# Machine-learning estimates for possibly hypothetical materials (not simulated directly)

[ML-r2SCAN+rVV10] bcc Cs(100) on orthorhombic BaTiO3(100): interface dipole Δ = -2.15 eV
[ML-r2SCAN+rVV10] rhombohedral NaErS2(10-14) on cubic CaO(100): interface dipole Δ = 1.56 eV
[ML-r2SCAN+rVV10] fcc Pt(110) on triclinic HfZrO4(001) [baddeleyite (001)], lattice match 2: interface dipole Δ = 0.32 eV
[ML-r2SCAN+rVV10] hexagonal BaAgSb(0001) on cubic CdTe(100), lattice match 2: interface dipole Δ = -2.74 eV